| compound | symmetry | system | theory | remark | result |
|---|---|---|---|---|---|
| Pd₂RuZr₂ | I4/mmm, #139 | Pd_Ru + Ru_Pd antisite pair, charge: 0 | ML-r2SCAN | - | energy cost of swapping two nearby atoms 0.34 eV |
| dicopper antimonide contact to aluminum nitride (101̄0) | - | - | ML-r²SCAN with HSE06 band edges | this method failed a lab check | electron injection barrier 2.84 eV |
| Sc5Ag4Zn | Cmc21 | - | ML-r2SCAN | - | intraband plasma frequency 3.53 eV |
| Ca₂PH | P4/nmm, #129 | - | ML-r2SCAN | - | effective mass of holes 0.68 m_e |